Estimates for ideal, clean interfaces

| Formula | Theory | Remark | Work of separation [J/m²] |
|---|---|---|---|
| CuAu(101) on a Pt₂Si(100) substrate | ML-predicted r2SCAN+rVV10 | - | 2.7 |
| Fm-3m ZrN(100) on Fm-3m GeTe(100) | ML-predicted r2SCAN+rVV10 | this method failed a lab check: work of separation | 1.1 |
| Co₂B(110) on a TiN(100) substrate | ML-predicted r2SCAN+rVV10 | - | 2.9 |
| TiAl₃(001) on a SrHfO₃(010) substrate | ML-predicted r2SCAN+rVV10 | this method failed a lab check: work of separation | 1.6 |